Learned estimates of DFT results for known or invented materials (not first-principles results):

| crystal | method | remark | Φ$_{Bn}$ [eV] |
|---|---|---|---|
| SrNb$_4$O$_6$(001) contact on PtS$_2$(0001) | ML-r²SCAN+rVV10 with HSE06 band edges | this method failed a lab check | 0.41 |